According to ML-HSE06 hybrid DFT, Mo2NiO7 (C2, monoclinic) has an electronic contribution to the dielectric constant of 4.23. At the ML-HSE06 hybrid DFT level, interstitial O in Ra8Al10O5(BO3)12 (P-1) (remark: further charges may be stable) shows a charge-state transition level (0/-) referenced to the VBM of 2.52 eV.